Values estimated by a neural network for known or invented materials.

## interface between NbGa$_3$ and Si(111)
ML-r2SCAN with HSE06 band edges results
remark: this method failed a lab check
E$_c$ − E$_F$ at the interface: 0.5 eV